Estimates, from a fitted model

Columns: ML-estimated C11 [GPa]; ML-estimated rigidity modulus [GPa]; ML-estimated melting point [K]; ML-estimated room-temperature thermal conductivity [W/m·K]; ML-estimated Debye temperature [K]
PbFeCl6: 26.5 10 545 1.0 172
CuMoO2: 235 54 1677 7.0 370
GeBe3 (Pm-3m): 208 80 1361 43 703
NiIF: 91 16 1105 3.6 197
Li2In3I11: 19.1 6.2 576 0.54 118
CsCdO3: 90 18 1006 1.3 211
Hf0.03Ti0.97C0.91: 507 190 3248 37 894
Fe2.925Ba0.0008Ca0.0802Mg0.069Al1.9Si3O12: 303 90 1729 4.3 714
AlGa12: 89 29 403 44 278
Be0.142Al0.727Ga0.1818Cu2.9492: 169 52 1174 69 356
Mo3Sb4.38Te2.62: 164 57 1465 3.1 272
C0.9108N0.0792Zr: 469 170 3478 28 699
TbCuNi: 130 30 1160 24 241
InMgI3: 33.8 10 668 0.48 133
Nb0.45Mo0.55: 373 80 2467 120 378
MgTa2Pb3O9: 165 62 1596 1.5 327
Nd0.1Tb1.9Ti2O7: 337 100 2089 1.9 529
B2Pd: 327 80 1645 45 489
KCsBr2: 33.4 7.1 908 1.2 140
Cu0.95Co0.05: 183 51 1218 170 348
Mo5B3: 549 170 2670 41 586
Ga2Hg3O6: 156 30 1058 2.9 222
Nb0.34Mo0.66: 354 74 2584 66 370
Ba0.02YSr0.98O3: 196 56 2234 3.0 429